Estimates, from a fitted model

# ML-estimated melting temperature [K]; ML-estimated formation enthalpy per atom [eV/atom]
Ca2Ga4Ge2MoSe14 is 1117 -0.8
Sr2OsH6 is 1375 -0.59
TeCl2 is 481 -0.51
Lu3Au5O12 (Ia-3d, no. 230) is 1654 -1.7
Ba2MgF6 is 1319 -4.1
K3LaBr6 is 895 -2.1
Na0.59Cs0.41Cl is 890 -2.2
Gd4Sn3O12 is 2300 -3.0